Estimated by a model fitted to DFT

wurtzite BeO [P63mc], C on O's site next to interstitial Ni by estimated HSE -> pairing energy (isolated defects minus complex) for n-type limit, EF = Ec -0.61 eV
germanium-I, (Ni_i–Zn_Ge) defect complex by surrogate HSE -> pairing energy (isolated defects minus complex) for neutral pair from neutral constituents 0.74 eV
fluorite cerium dioxide, (Be_Ce–B_Ce) defect complex by ML-estimated HSE -> pairing energy (isolated defects minus complex) for B_Ce^- + Be_Ce^2- ⇌ (B_Ce–Be_Ce)^3- 0.32 eV
α-aluminum oxide [R-3c, #167], (Be_i–Va_O) defect complex by estimated HSE -> pairing energy (isolated defects minus complex) for Va_O^0 + Be_i^0 ⇌ (Va_O–Be_i)^0 1.52 eV
B3 aluminum arsenide, (W_Al–C_Al) defect complex by ML-estimated HSE -> pairing energy (isolated defects minus complex) for C_Al^- + W_Al^0 ⇌ (C_Al–W_Al)^- 0.68 eV
wurtzite aluminum nitride, (Ga_Al–Ag_Al) defect complex by estimated HSE -> pairing energy (isolated defects minus complex) for n-type limit, EF = Ec -0.03 eV
cubic BAs [F-43m], Al on B's site next to F on As's site by surrogate HSE -> pairing energy (isolated defects minus complex) for neutral pair from neutral constituents 1.59 eV
IGZO [P2/m, #10], (Va_O–Na_Ga) defect complex, long-range-ordered alloy by surrogate HSE -> pairing energy (isolated defects minus complex) for Na_Ga^2- + Va_O^2+ ⇌ (Na_Ga–Va_O)^0 1.99 eV
beta-gallium(III) oxide, (Fe_i–Ca_Ga) defect complex by ML-estimated HSE -> pairing energy (isolated defects minus complex) for Ca_Ga^- + Fe_i^0 ⇌ (Ca_Ga–Fe_i)^- 0.29 eV
β-Si3N4 [P63/m], Hf on Si's site next to In on Si's site by surrogate HSE -> pairing energy (isolated defects minus complex) for Hf_Si^2- + In_Si^- ⇌ (Hf_Si–In_Si)^3- -0.75 eV
hexagonal lanthana, (S_O–Hf_La) defect complex by ML-HSE -> pairing energy (isolated defects minus complex) for Hf_La^+ + S_O^6+ ⇌ (Hf_La–S_O)^7+ 0.34 eV
ordered Hf0.5Zr0.5O2 [Pc, #7], (Y_Hf–N_O) defect complex, long-range-ordered alloy by ML-HSE -> pairing energy (isolated defects minus complex) for N_O^- + Y_Hf^- ⇌ (N_O–Y_Hf)^2- -0.38 eV
ZrSiO4 [I41/amd], Ta on Zr's site next to interstitial O by surrogate HSE -> pairing energy (isolated defects minus complex) for neutral pair from neutral constituents 2.12 eV
wurtzite zinc(II) oxide, (Na_Zn–Na_Zn) defect complex by surrogate HSE -> pairing energy (isolated defects minus complex) for neutral pair from neutral constituents -0.07 eV
monoclinic zirconium dioxide [P21/c, #14], (Cu_i–Ba_Zr) defect complex by estimated HSE -> pairing energy (isolated defects minus complex) for Fermi level at the host's own trapped hole's level -0.56 eV
zinc-blende CdTe [F-43m], I on Te's site next to Zr on Cd's site by ML-predicted HSE -> pairing energy (isolated defects minus complex) for neutral pair from neutral constituents 0.36 eV
rhombohedral LAO, (Nb_La–In_Al) defect complex by surrogate HSE -> pairing energy (isolated defects minus complex) for In_Al^0 + Nb_La^+ ⇌ (In_Al–Nb_La)^+ 0.24 eV
2H-tungsten diselenide [P63/mmc, #194], (Nb_W–F_Se) defect complex by estimated HSE -> pairing energy (isolated defects minus complex) for p-type limit, EF = Ev 0.91 eV
antiferrodistortive STO, (F_i–Cu_i) defect complex by surrogate HSE -> pairing energy (isolated defects minus complex) for Cu_i^2+ + F_i^- ⇌ (Cu_i–F_i)^+ 0.31 eV
wurtzite GaN [P63mc], interstitial Be next to interstitial Cu by ML-estimated HSE -> pairing energy (isolated defects minus complex) for neutral pair from neutral constituents 2.02 eV
bixbyite yttria, (Ni_i–Zr_Y) defect complex by surrogate HSE -> pairing energy (isolated defects minus complex) for neutral pair from neutral constituents 0.5 eV
4H-silicon carbide, pair made of vanadium substituting for C and As substituting for C by ML-HSE -> pairing energy (isolated defects minus complex) for neutral pair from neutral constituents 0.96 eV
c-silicon, (Cr_i–O_Si) defect complex by ML-estimated HSE -> pairing energy (isolated defects minus complex) for O_Si^0 + Cr_i^+ ⇌ (O_Si–Cr_i)^+ 1.35 eV
zinc-blende gallium(III) arsenide, (In_Ga–C_As) defect complex by ML-predicted HSE -> pairing energy (isolated defects minus complex) for p-type limit, EF = Ev 0.07 eV
rock-salt magnesia, (Ti_Mg–S_O) defect complex by ML-predicted HSE -> pairing energy (isolated defects minus complex) for S_O^0 + Ti_Mg^2+ ⇌ (S_O–Ti_Mg)^2+ 0.41 eV
carbon [Fd-3m, #227], (Cl_i–Cl_i) defect complex by ML-predicted HSE -> pairing energy (isolated defects minus complex) for p-type limit, EF = Ev 0.32 eV
monoclinic hafnia [P21/c, #14], (Mn_i–Ta_Hf) defect complex by ML-HSE -> pairing energy (isolated defects minus complex) for EF = Ev + Eg/2 -0.01 eV
zinc-blende Si0.5Ge0.5, (H_i–Pd_Ge) defect complex, long-range-ordered alloy by ML-estimated HSE -> pairing energy (isolated defects minus complex) for Pd_Ge^0 + H_i^- ⇌ (Pd_Ge–H_i)^- 1.05 eV
CuAu-I ordered InGaAs2 [P-4m2], W on In's site next to Zr on Ga's site, an ordered alloy by surrogate HSE -> pairing energy (isolated defects minus complex) for neutral pair from neutral constituents -0.09 eV
3C-gallium(III) phosphide, (Zn_Ga–Y_Ga) defect complex by ML-HSE -> pairing energy (isolated defects minus complex) for Y_Ga^0 + Zn_Ga^- ⇌ (Y_Ga–Zn_Ga)^- 0.04 eV
cubic scandia [Ia-3, #206], (Fe_i–Ge_Sc) defect complex by ML-predicted HSE -> pairing energy (isolated defects minus complex) for Ge_Sc^3- + Fe_i^0 ⇌ (Ge_Sc–Fe_i)^3- 1.07 eV
molybdenite (molybdenum disulphide) [P63/mmc, #194], (P_Mo–Al_Mo) defect complex by ML-predicted HSE -> pairing energy (isolated defects minus complex) for neutral pair from neutral constituents 0.38 eV